Machine-learning estimates for real and hypothetical materials (not first-principles results):

(010) MgScCo₈B₂ surface (space group #57) by ML-r²SCAN → surface formation energy 2.2 J/m²
(111̄) Mn₁₆TiSi₁₅O₄₈ surface (space group #1) by ML-r2SCAN+U → surface formation energy 0.9 J/m²
SrPt2O5 (space group Pnma), (101) surface by ML-r²SCAN → surface formation energy 1.2 J/m²
NiCaNb2O6 (space group Cmmm), (201) surface by ML-r2SCAN+rVV10 → surface formation energy 1.3 J/m²